Machine-learning estimates for real and hypothetical materials (not first-principles results)

Calculations on an iron monoaluminide/beryllium telluride (110) Schottky junction with ML-r²SCAN yield a γ_int of 1.00 J/m^2.

Calculations on a dimolybdenum boride/silicon(110) Schottky junction, with segregated O with ML-r²SCAN yield a γ_int of 0.06 J/m^2.

Calculations on a LaGa2/gallium nitride (000-1) Schottky junction with ML-r²SCAN yield a γ_int of 1.12 J/m^2.

With ML-r²SCAN, we obtain for a barium/β-Ga2O3(-201) Schottky junction a γ_int of -4.34 J/m^2.

With ML-r²SCAN, we obtain for PtCoO2 on Si(111) a γ_int of -5.04 J/m^2.

With ML-r²SCAN, we obtain for NbSi2 on Ga2AsP(110) a γ_int of 1.42 J/m^2.

Calculations on a CaAu5/germanium(111) Schottky junction with ML-r²SCAN yield a γ_int of 0.14 J/m^2.

Calculations on a Ca5Sb3/6H-SiC(000-1) Schottky junction with ML-r²SCAN yield a γ_int of 1.86 J/m^2.

With ML-r²SCAN, we obtain for VNi2Ga on Si(001), with segregated Li a γ_int of 0.10 J/m^2.

Calculations on a lutetium/boron phosphide (001) Schottky junction with ML-r²SCAN yield a γ_int of -0.93 J/m^2.

With ML-r²SCAN, we obtain for a NbRh3/diamond(110) Schottky junction a γ_int of 4.29 J/m^2.

Calculations on NbH2 on BP(110) with ML-r²SCAN yield a γ_int of 1.35 J/m^2.

With ML-r²SCAN, we obtain for CuS on 4H-SiC(0001) a γ_int of 1.32 J/m^2.

Calculations on TaNi3 on ZnS(001) with ML-r²SCAN yield a γ_int of 1.28 J/m^2.

With ML-r²SCAN, we obtain for In on GaP(001) a γ_int of 0.46 J/m^2.

With ML-r²SCAN, we obtain for a VIr/boron phosphide (001) Schottky junction a γ_int of 1.60 J/m^2.